Machine-learning estimates for materials that may not exist (not simulated directly):

Formula	Functional	Electron Schottky barrier [eV]
disilicon dinitride oxide (010)/osmium (0001) interface	ML-r²SCAN+rVV10 with HSE06 band edges	4.31
calcium oxide (001)/gold (111) interface	ML-r²SCAN+rVV10 with HSE06 band edges	3.63
lithium tantalate (11$\bar{2}$0)/titanium (0001) interface	ML-r²SCAN+rVV10 with HSE06 band edges	0.86
boron oxide (01$\bar{1}$1)/osmium (0001) interface	ML-r²SCAN+rVV10 with HSE06 band edges	3.66
gallium phosphate (01$\bar{1}$2)/CuAu (101) interface	ML-r²SCAN+rVV10 with HSE06 band edges	2.67
Cr(110) on CeO2(111) (fluorite structure)	ML-r²SCAN+rVV10 with HSE06 band edges	0.61
lithium gallate (100)/nickel monoaluminide (110) interface	ML-r²SCAN+rVV10 with HSE06 band edges	1.42
CuPd(110) on Ta2O5(111) (B-type pentoxide structure)	ML-r²SCAN+rVV10 with HSE06 band edges	1.38
magnesium fluoride (101)/aluminum (111) interface	ML-r²SCAN+rVV10 with HSE06 band edges	2.48
lanthanum phosphate (001)/cadmium (0001) interface	ML-r²SCAN+rVV10 with HSE06 band edges	2.84
lithium chloride (001)/platinum (001) interface	ML-r²SCAN+rVV10 with HSE06 band edges	4.53
ZrO2-terminated barium zirconate (001)/Cu$_{3}$Au (111) interface	ML-r²SCAN+rVV10 with HSE06 band edges	1.85
corundum-type indium oxide (11$\bar{2}$0)/rhodium (111) interface	ML-r²SCAN+rVV10 with HSE06 band edges	-0.15
rutile-type silica (110)/CuPd (110) interface	ML-r²SCAN+rVV10 with HSE06 band edges	3.72
β-gallia-type alumina (100)/potassium (110) interface	ML-r²SCAN+rVV10 with HSE06 band edges	0.93
polar orthorhombic hafnia-type hafnium oxide (210)/CuAu (101) interface	ML-r²SCAN+rVV10 with HSE06 band edges	2.97
lithium fluoride (001)/vanadium (110) interface	ML-r²SCAN+rVV10 with HSE06 band edges	5.02
α-silicon nitride-type silicon nitride (0001)/cobalt aluminide (110) interface	ML-r²SCAN+rVV10 with HSE06 band edges	3.97
sodium fluoride (001)/nickel monoaluminide (110) interface	ML-r²SCAN+rVV10 with HSE06 band edges	3.32
Cu(001) on LaPO4(001) (monazite structure)	ML-r²SCAN+rVV10 with HSE06 band edges	3.05
rutile-type titanium dioxide (100)/palladium (001) interface	ML-r²SCAN+rVV10 with HSE06 band edges	0.47
lanthanum indate (100)/rhodium (001) interface	ML-r²SCAN+rVV10 with HSE06 band edges	1.72
α-silicon nitride-type silicon nitride (0001)/AgMg (110) interface	ML-r²SCAN+rVV10 with HSE06 band edges	3.69
ceria (111)/rhodium (111) interface	ML-r²SCAN+rVV10 with HSE06 band edges	0.90
zinc tungstate (010)/nickel monoaluminide (110) interface	ML-r²SCAN+rVV10 with HSE06 band edges	0.41
yttrium phosphate (100)/cadmium (0001) interface	ML-r²SCAN+rVV10 with HSE06 band edges	3.16
RuAl(110) on ZnAl2O4(001) (spinel structure)	ML-r²SCAN+rVV10 with HSE06 band edges	2.51
layered boron nitride-type boron nitride (0001)/Cu$_{3}$Au (111) interface	ML-r²SCAN+rVV10 with HSE06 band edges	3.53
lithium oxide (111)/palladium (111) interface	ML-r²SCAN+rVV10 with HSE06 band edges	5.19
NiAl(110) on PbWO4(101) (scheelite structure)	ML-r²SCAN+rVV10 with HSE06 band edges	1.74
corundum-type indium oxide (0001)/lanthanum (111) interface	ML-r²SCAN+rVV10 with HSE06 band edges	-0.74
magnesium tungstate (010)/iron (110) interface	ML-r²SCAN+rVV10 with HSE06 band edges	0.57